Within ML-r²SCAN, LaRh4Bi (F-43m) is found to have a ρ of 12 g/cm³. Within ML-r²SCAN, Ce3Si2S8I (C2/c) is found to have a ρ of 4.2 g/cm³. CsMg2Au4 (P4/mmm) was studied in ML-r²SCAN, where its ρ equals 9 g/cm³. Tb2AuBi4 (P-4m2) was studied in ML-r²SCAN+rVV10, where its ρ equals 11 g/cm³. FeCo5Ag2 (I4/mmm) was studied in ML-r²SCAN, where its ρ equals 9 g/cm³. CrPd6Zn5 (Cmmm) was studied in ML-r²SCAN, where its ρ equals 10 g/cm³. Tb2Pt3Al5 (Ibam) was studied in ML-r²SCAN, where its ρ equals 10 g/cm³. Na2Tl2MoSe4O (Fm-3m) was studied in ML-r²SCAN, where its ρ equals 5.5 g/cm³. SrSb2O6 (P-31m) was studied in ML-r²SCAN, where its ρ equals 5.5 g/cm³. PtGa2Mg (Cmcm) was studied in ML-r²SCAN, where its ρ equals 8.9 g/cm³. Ge13O10S3 (Pmma) was studied in ML-r²SCAN+rVV10, where its ρ equals 4.4 g/cm³. Ni4Cu3Si (I4/mmm) was studied in ML-r²SCAN, where its ρ equals 8.7 g/cm³.